Surrogate-model predictions

surrogate r2SCAN+rVV10 predicts that an orthorhombic Nb2C(100)/cubic Sc3InN(100) junction has a work of separation per unit area of 3.4 J/m2.
surrogate r2SCAN+rVV10 gives a cubic BaSnO3(100)/tetragonal BaS3(100) junction a work of separation per unit area of 1.08 J/m2.
surrogate r2SCAN+rVV10 gives a cubic Nb(110)/trigonal Ge2Sb2Te5(0001) junction (remark: this method failed a lab check: work of separation) a work of separation per unit area of 2.27 J/m2.
surrogate r2SCAN+rVV10 gives a cubic MgAl2O4(110)/cubic LiZnN(110) junction a work of separation per unit area of 1.73 J/m2.
surrogate r2SCAN+rVV10 gives a trigonal CaIr2P2(0001)/rhombohedral KPrO2(0001) junction a work of separation per unit area of 0.72 J/m2.
surrogate r2SCAN+rVV10 gives an orthorhombic PdF4(100)/rhombohedral AgScO2(0001) junction a work of separation per unit area of 1.91 J/m2.
surrogate r2SCAN+rVV10 gives a tetragonal NbIr(110)/cubic BeTe(110) junction (remark: this method failed a lab check: work of separation) a work of separation per unit area of 1.97 J/m2.
surrogate r2SCAN+rVV10 predicts that a tetragonal Nb4N5(100)/cubic SrF2(111) junction (remark: this method failed a lab check: work of separation) has a work of separation per unit area of 1.24 J/m2.